These calculated values have been blurred a little, so none is exact

Formula  Space group  System  Theory  Remark  Result
YOF  -  Pd on interstitial sites, q = +2, rhombohedral  approximate r2SCAN  In r2SCAN the search met a form with two or more host atoms on other elements' sites, 2.6 eV under the path's top; The r2SCAN search in 96 sites also met a path whose top is at only about 2.2 eV  energy barrier for diffusion (excluding formation) (within the (0 0 1) plane) 3.04 eV
SiC  P63mc  Pd migration by the interstitial mechanism, 4H, charge 0  approximate r2SCAN  -  kinetic barrier to long-range diffusion (within the (0 0 1) plane) 0.73 eV
Sc2O3  Ia-3  interstitially diffusing Ta, q = +5, bixbyite  approximate r2SCAN  r2SCAN's barrier changed by -0.33 eV from the smaller supercell to the larger, so it may not be converged in the cell's size  migration energy (in all three dimensions) 3.06 eV
ZnSe  F-43m  interstitially diffusing Ca [+2], zinc-blende  approximate r2SCAN  -  activation energy for migration (in all three dimensions) 1.47 eV
GeO2  P3121  +1 state of Cu in interstitial configuration, α-quartz  approximate HSE06  -  migration energy (along [0 0 1]) 0.17 eV
La2O3  P-3m1  Zr_La + V_La complex with charge -2, hexagonal  approximate r2SCAN  -  migration barrier (within the (0 0 1) plane) 2.08 eV
HfZrO4  Pc  interstitial Co diffusion, ordered ferroelectric, charge 0, unpaired electrons: 1  approximate HSE06  -  hopping barrier for long-range diffusion (along [1 0 0]) 2.01 eV
SnO2  P42/mnm  Na migration by the interstitial mechanism, rutile, charge +1  approximate r2SCAN  -  migration enthalpy (along [0 0 1]) 0.05 eV